# A fitted model's guesses for known or invented materials (not calculations)

According to ML-r²SCAN+rVV10, Sr2La2Bi3 (space group R-3m) has a predicted band gap of 0.00 eV.

At the ML-r²SCAN+D3 level, melt-quenched amorphous gallium-silicon-sulfur (27 at.% Ga, 21 at.% Si and 52 at.% S) (remark: a learned potential made the glass) shows a predicted gap without tail states of 2.15 eV.

According to ML-r²SCAN, the Co_Mg + Mg_Co antisite pair in MgCo2 (space group P63/mmc) (charge: 0) has an energy to exchange two nearby atoms of 1.11 eV.

According to ML-r²SCAN+rVV10 with HSE06 band edges, an InP(110) [F-43m]/In2Ge2O7(110) [C2/m] stack has a valence offset (film less substrate) of 2.84 eV.